Compound, Symmetry, Case, Functional, Remark, Result
amorphous Ge7Se62Te31, -, -, ML-r²SCAN with HSE06's shift, a learned potential made the glass; this method failed a lab check, predicted optical band gap (Tauc) 1.0 eV
"Ga₀.₅₆₂₅In₀.₄₃₇₅P/In₀.₃₇₅Al₀.₆₂₅Sb₀.₄₃₇₅P₀.₅₆₂₅ heterojunction, coherently strained to (001)-oriented GaAs", -, -, ML-HSE06 with spin–orbit coupling, this method failed a lab check, ΔEc (In₀.₃₇₅Al₀.₆₂₅Sb₀.₄₃₇₅P₀.₅₆₂₅ relative to In₀.₄₃₇₅Ga₀.₅₆₂₅P) -0.1 eV
HfS₃(001) on an AlF₃(101̄4) substrate, -, -, ML-r²SCAN+rVV10 with HSE06 band edges, -, ΔEv (HfS₃ relative to AlF₃) 6.4 eV
La₂SiO₅(010) on a MgRh₂O₄(110) substrate, -, -, ML-r²SCAN+rVV10 with HSE06 band edges, -, ΔEv (La₂SiO₅ relative to MgRh₂O₄) -1.4 eV
MgZnPtO4, Pnma, (100) surface, ML-DFT (r2SCAN), -, ionization potential 5.0 eV
Mg₄MnRu₂Y₂, #221, -, ML-DFT (r2SCAN), -, average linear thermal expansion coefficient at 300 K 12 ppm/°C
crystalline PdTa/a-ZrO₂ interface, -, -, ML-DFT (r2SCAN), a learned potential made the glass, unrelaxed work of separation 3.3 J m-2
Ga₅InRu₂, #71, -, ML-DFT (r2SCAN), -, bulk modulus K 102 GPa
BaMg₅Zn₂, #71, -, ML-DFT (r2SCAN), -, bulk modulus K 35 GPa
AgHf2MoO8, Cmmm, -, ML-DFT (r2SCAN), -, mh 1.6 m_0
Mg6CdHf(BiO3)6, R-3, -, ML-DFT (r2SCAN), -, predicted energy band gap 3.3 eV
K4NaLiMo2O6F6, P1, -, ML-hybrid DFT (HSE06), -, predicted energy band gap 5.1 eV
amorphous Si96Sr4 oxide, -, -, ML-hybrid DFT (HSE06), a learned potential made the glass, predicted band gap Eg including band-tail states 5.9 eV
barium indate, #123, -, ML-DFT (r2SCAN), -, ion-clamped dielectric constant 4.5
Ge₃In₅, #156, "neutral vacancy on the In sublattice (V_{In}), In-rich", ML-DFT (r2SCAN), -, defect formation enthalpy ΔHf 0.2 eV
C₂Cl₃SZr₄, #164, -, ML-DFT (r2SCAN), -, plasma frequency 2.9 eV
calcium metatantalate, #63, -, ML-DFT (r2SCAN), -, ion-clamped dielectric constant 4.6
Ti₀.₅₈Hf₀.₄₂OxNy glass (N/(N+O) = 0.11), -, -, ML-r²SCAN+rVV10, a learned potential made the glass, tensile modulus 144 GPa
C13H24ClNO, P-1, interstitial C, ML-r²SCAN with HSE06 band edges, further charges may be stable, ε(+1/0) − Ev 1.9 eV
"Ga₀.₅In₀.₅As/GaSb₀.₆₂₅As₀.₃₇₅ heterojunction, coherently strained to (001)-oriented GaAs", -, -, ML-HSE06 with spin–orbit coupling, this method failed a lab check, ΔEv (In₀.₅Ga₀.₅As relative to GaAs₀.₃₇₅Sb₀.₆₂₅) -0.6 eV
MnO₇P₂Sn, #14, -, ML-DFT (r2SCAN), -, mh 14 m_0
CoIn₂Tb, #63, -, ML-DFT (r2SCAN), -, room-temperature resistivity 48 uOhm cm
Ga₄Rh₃Sn, #139, -, ML-DFT (r2SCAN), -, bulk modulus K 145 GPa
crystalline Zr₃TiC₄/a-Al₂O₃ interface, -, -, ML-DFT (r2SCAN), a learned potential made the glass; this method failed a lab check, effective work function 4.3 eV